# Machine-learning estimates (not simulated directly)

Cu2InAlS4 in I-4, Ge on In's site, in the growth that favours it most
functional: ML-r²SCAN with HSE06 band edges
remark: further charges may be stable
formation energy at the VBM for charge state 0: 0.9 eV